Values estimated by a neural network

Compound  Symmetry  Method  Remark  Result
Fr<sub>2</sub>InCl<sub>5</sub>  P2<sub>1</sub>3  ML-r2SCAN+rVV10  -  estimated band gap E<sub>g</sub> 3.8 eV
interface between Ti<sub>3</sub>Rh<sub>5</sub> and GaSb (100)  -  ML-r2SCAN  -  interface energy per unit area 0.7 J/m2
amorphous Al51Hf49 oxynitride with 32% N  -  ML-r2SCAN  a learned potential made the glass  total dielectric constant (electronic + ionic) 16
HfMnS<sub>2</sub>O<sub>8</sub>  Cm  ML-r2SCAN  -  conduction-band effective mass 4 m_e